Machine-learning estimates, not calculations

At the ML-predicted r2SCAN+rVV10 level, HfGe₂ (010) grown on ScB₁₂ (100) shows a work of separation (WoS) of 3.33 J/m².